# Surrogate-model predictions (not first-principles results)

ML-DFT-r2SCAN run on a-Se45Ga36Ge19 (remark: a learned potential made the glass) finished: static dielectric constant ε_0 = 15.2
ML-DFT-r2SCAN run on amorphous Si68Fe32 oxynitride with 26% N (remark: a learned potential made the glass) finished: static dielectric constant ε_0 = 7.13
ML-DFT-r2SCAN run on amorphous Al67B24Ca9 oxynitride with 38% N (remark: a learned potential made the glass) finished: static dielectric constant ε_0 = 8.7
ML-DFT-r2SCAN run on a-Hf61Se39 (remark: a learned potential made the glass) finished: static dielectric constant ε_0 = 18.2
ML-DFT-r2SCAN run on amorphous WO3-doped Ga2O3 (19.8 mol% WO3) (remark: a learned potential made the glass) finished: static dielectric constant ε_0 = 10.9
ML-DFT-r2SCAN run on a-SiO2-Al2O3-GeO2 (29.1 mol% GeO2 and 21.2 mol% Al2O3, balance SiO2) (remark: a learned potential made the glass) finished: static dielectric constant ε_0 = 5.53
ML-DFT-r2SCAN run on amorphous Sn43In20Si20Zn17 oxide (remark: a learned potential made the glass) finished: static dielectric constant ε_0 = 12.5
ML-DFT-r2SCAN run on a-ZrO2-Nb2O5-TiO2 (22 mol% Nb2O5 and 9.8 mol% TiO2, balance ZrO2) (remark: a learned potential made the glass) finished: static dielectric constant ε_0 = 23.8
ML-DFT-r2SCAN run on a-Te52Ge39Zr9 (remark: a learned potential made the glass) finished: static dielectric constant ε_0 = 28.7
ML-DFT-r2SCAN run on amorphous As40Ga35In25 oxide (remark: a learned potential made the glass) finished: static dielectric constant ε_0 = 11.0
ML-DFT-r2SCAN run on a-Si0.54N0.32H0.14 (density 2.418 g/cm³) (remark: a learned potential made the glass) finished: static dielectric constant ε_0 = 10.8
ML-DFT-r2SCAN run on a-B0.87C0.06H0.07 (density 2.095 g/cm³) (remark: a learned potential made the glass) finished: static dielectric constant ε_0 = 14.7